Surrogate-model predictions

| crystal | symmetry | case | theory | remark | energy of the -3/-4 transition above the valence band top [eV] |
|---|---|---|---|---|---|
| monoclinic HfO2 | P21/c | O_Hf-Sn_Hf pair | ML-estimated HSE06 | shallow levels aren't counted | 4.36 |